Estimates, from a fitted model

For each compound: ML-estimated static relative permittivity; ML-estimated band gap [eV]; ML-estimated bulk modulus [GPa]
Gd3.04Al4.96S12 (Ia-3d): 12 3.2 76
Li3SbFe0.0059B0.0531O4.089: 11 4.0 93
Sc2CoS4: 14 1.6 84
K4NiS5O18: 5.6 4.6 34.4
Sr3Li4Ti2N6: 22 2.2 82
Sr3CaNb2O9: 33 3.9 124
CoMoSeO6: 11 2.8 55
Sr9Sn6Mo4O29: 17 1.6 156
Li8LaO6: 12 5.7 83
Cd0.1Pb0.9F2: 30 5.4 59
Ba3LaTa3S12: 29 1.7 49.4
LuCrTe3: 18 0.13 43.9
Ca5Ho8Zn4O21: 18 4.8 136
Li2.1Na0.9NbO4: 14 4.4 83
Mg0.89Be0.11O: 10 7.6 164
La2V2H2Se4O17 (C2/c): 11 3.2 56
La2MnNiS6: 22 0.79 68
Bi2SeS6: 38 1.1 32.5
Ba3O4 (P4_2/mbc): 19 3.1 67
SmVSe4: 15 0.8 51
NaYTiS4 (P4/nmm): 22 1.6 44.3
Mn2CoO3: 18 3.1 149
Sr5Ta2Ir2N15: 18 1.7 115
NdTaTiS6: 41 0.74 60
Y0.18Al0.82N: 13 4.6 171
Na2SnGeO5: 7.8 4.1 73
Ba1.92Ce0.04Nd0.04Mg0.94In0.06Ge2O7: 9 5.0 85
Sr(BrO3)2: 6.9 5.3 31.9
BaTi(PO4)2: 13 3.4 59
PbMo0.5Ti0.5O3: 230 1.8 106
Sr0.3Sm1.7CoO4: 25 2.5 150
PbZr0.09Ti0.91O3: 120 3.7 75